Estimated by a model fitted to DFT

surrogate r²SCAN+rVV10 predicts that the V8N (100)/TaB2 (10-11) interface has a work of separation (WoS) of 5.7 J/m^2.
surrogate r²SCAN+rVV10 predicts that the NiSb (0001)/Pd3Te2 (110) interface has a work of separation (WoS) of 2.6 J/m^2.
surrogate r²SCAN+rVV10 predicts that the Au2O3 (010)/Ta3N5 (001) interface has a work of separation (WoS) of 3.5 J/m^2.
surrogate r²SCAN+rVV10 gives the Os (0001)/NdBO3 (011) interface (remark: this method failed a lab check: work of separation) a work of separation (WoS) of 1.1 J/m^2.
surrogate r²SCAN+rVV10 predicts that the Nb3Au (110)/Ir2Si (100) interface has a work of separation (WoS) of 5.7 J/m^2.
surrogate r²SCAN+rVV10 predicts that the CdSnP2 (110)/KSmS2 (10-14) interface has a work of separation (WoS) of 0.6 J/m^2.
surrogate r²SCAN+rVV10 gives the YRh2 (110)/TaC (100) interface a work of separation (WoS) of 3 J/m^2.
surrogate r²SCAN+rVV10 predicts that the fcc Co (100)/NaInS2 (10-14) interface (remark: this method failed a lab check: work of separation) has a work of separation (WoS) of 1.7 J/m^2.
surrogate r²SCAN+rVV10 gives the V2GaC (10-10)/SrMg (110) interface a work of separation (WoS) of 1.5 J/m^2.
surrogate r²SCAN+rVV10 gives P63/mmc AlTi4N3(0001) on P4/nmm ZrSiSe(001) a work of separation (WoS) of 2.7 J/m^2.
surrogate r²SCAN+rVV10 predicts that the Ga (001)/Sr2NI (11-20) interface (remark: this method failed a lab check: work of separation) has a work of separation (WoS) of 1.1 J/m^2.
surrogate r²SCAN+rVV10 predicts that the LaZn5 (10-10)/Al (110) interface has a work of separation (WoS) of 2.9 J/m^2.